Values estimated by a neural network (not simulated directly):

AlAsO4 (space group C2221) was studied in ML-r²SCAN, where its average lattice thermal conductivity κ_L at room temperature without isotope scattering (Boltzmann transport equation, r2SCAN) equals 3.9 W m⁻¹ K⁻¹. CdTl3KGeTe2S3 (space group Cm) was studied in ML-HSE, where its clamped-ion dielectric permittivity ε(∞) equals 7.27. CrBa3N4 (space group Pmn21) was studied in ML-HSE, where its predicted energy band gap equals 2.14 eV. Ir2AgZn26MgLa4 (space group C2/c) was studied in ML-r²SCAN, where its B_0 equals 88 GPa. Within ML-r²SCAN, melt-quenched amorphous SiO2–TiO2 (86 mol% SiO2, 14 mol% TiO2) (remark: a learned potential made the glass) is found to have an energy of formation of -2.94 eV per atom. Within ML-RPBE, the (10-14) surface of CaGeAl2O6 (space group R-3) is found to have a RPBE ΔE_ads(*C) of 4.48 eV. Within ML-r2SCAN with HSE06 band edges, Nb3Sn on Si(110) (remark: this method failed a lab check) is found to have a Schottky barrier Φ_n of 0.35 eV. Within ML-HSE06 + spin-orbit coupling, an Al0.75Ga0.25As/Al0.8125Ga0.1875As0.5625P0.4375 heterostructure, pseudomorphic on AlP0.75Sb0.25(001) (remark: this method failed a lab check) is found to have a valence band offset E_v(Al0.75Ga0.25As) − E_v(Al0.8125Ga0.1875As0.5625P0.4375) of 0.22 eV. Within an ML model of a dielectric-dependent hybrid + spin-orbit coupling, β-Al0.75In0.5Ga0.75O3/β-Al1.5In0.25Ga0.25O3 on β-Al0.25Ga1.75O3(−201) (remark: this method failed a lab check) is found to have a conduction band offset E_c(β-Al1.5In0.25Ga0.25O3) − E_c(β-Al0.75In0.5Ga0.75O3) of 0.84 eV. a HfSi/AlGaN2(000-1) Schottky junction was studied in ML-r²SCAN, where its specific interfacial energy equals 0.50 J/m^2. Within ML-HSE06 + spin-orbit coupling, a Si0.875Sn0.125/Zn0.0625Mg0.9375S heterostructure, pseudomorphic on Si0.3125Ge0.6875(001) (remark: this method failed a lab check) is found to have a conduction band offset E_c(Zn0.0625Mg0.9375S) − E_c(Si0.875Sn0.125) of 0.62 eV. Within ML-r²SCAN, the (111) surface of K2CsP (space group Fm-3m) is found to have a VBM depth below vacuum of 1.55 eV. The (20-21) surface of Cr2ScRbO8 (space group P-3m1) (from the bulk band edges) was studied in ML-HSE, where its VBM depth below vacuum equals 8.94 eV. amorphous P32S68 was studied in ML-r²SCAN (remark: a learned potential made the glass), where its ε_s equals 6.51. Within ML-r2SCAN+rVV10, Hg3In14Zn9Sc2As12S18 (space group Ibca) is found to have a G of 26.1 GPa. Within ML-DD-r2SCANH with spin-orbit coupling, Fr3O4At (space group Imm2) is found to have a predicted energy band gap of 4.37 eV. Within ML-RPBE, the (001) surface of Mn3Tm2Si4 (space group P21/c) is found to have an E_ads of CO (RPBE) of -1.76 eV. An oxygen vacancy in yttrium zirconate pyrochlore was studied in ML-HSE (remark: further charges may be stable), where its (0/1-) acceptor level above the valence band equals 4.12 eV. Within ML-r²SCAN, a dilute La solute in Mg (space group Im-3m) is found to have a solution energy relative to the elemental solute of 0.47 eV. Within ML-r²SCAN, BaMgTe2O6 (space group R-3) (remark: without LO-TO splitting) is found to have a highest-frequency Γ mode without LO–TO splitting of 772 cm^-1. Within ML-r2SCAN with HSE06 band edges, lithium replacing magnesium in HfMg2O4 (space group C2/m) (remark: further charges may be stable) is found to have a (0/1-) acceptor level above the valence band of 1.35 eV. VCdY3S7 (space group P63) (temperature: 300 K) was studied in ML-r²SCAN, where its isotopically pure lattice thermal conductivity equals 1.25 W m⁻¹ K⁻¹. Within ML-r2SCAN+rVV10 with HSE06 band edges, WSe2 monolayer contacted by RuO2(110) (remark: this method failed a lab check) is found to have a Schottky barrier Φ_n of 1.63 eV. Within ML-r²SCAN, Hg18Ag4Ga3Mg8P2 (space group P4/mmm) is found to have a formation enthalpy of -0.10 eV per atom.